Estimated by a model fitted to DFT

cubic ScRh3(110) on top of tetragonal Hf5Te4(100) by estimated r2SCAN+rVV10 → work of interfacial separation 2.1 J m-2
4H SiC(10-10) on I41/amd LuVO4(110) by estimated r2SCAN+rVV10 → work of interfacial separation 1.7 J m-2
tetragonal Ni2B(110) on top of hexagonal CaAgAs(10-10) by estimated r2SCAN+rVV10 (remark: this method failed a lab check: work of separation) → work of interfacial separation 2.9 J m-2
hexagonal Lu(0001) on top of hexagonal MoP(10-10) by estimated r2SCAN+rVV10 → work of interfacial separation 4.2 J m-2